The following values are all machine-learning estimates of the named functional's results, rather than calculations or measurements. Some random noise has been added.

Our ML-predicted HSE06 estimate of the interstitial binding energy (relative to the existing neutral cluster and a distant neutral interstitial, positive if bound) for the dopant-decorated vacancy Be4V in germanium after capturing an extra O atom between lattice sites is 3.9 eV.
Applied to the nearest-neighbour pair of the N interstitial and Cd at a site normally held by B in cubic BN, ML-predicted HSE06 gives the association energy (energy released on pairing, with all species neutral) as 1.6 eV.
For a film of Sn(100) on rhenium diboride-type ReB2(11-20) with 6.2 atoms of Mg per square nanometre at the interface (remark: not checked against measurements), ML-predicted r2SCAN gives the impurity-modified work of separation as about 1.4 J/m2.
Note that the ML-predicted HSE06 complex binding energy (sum of the two neutral formation energies minus that of the neutral pair) for hafnon, HfSiO4 containing interstitial Zn and an interstitial Zr atom as nearest neighbours is about -0.4 eV.
Evaluating the interface segregation energy for a single Zn interstitial at the plane of contact between YRh (relaxed from COD 2310893) and Si(001) (remark: an idealized interface) with ML-predicted r2SCAN gives about -2.44 eV.
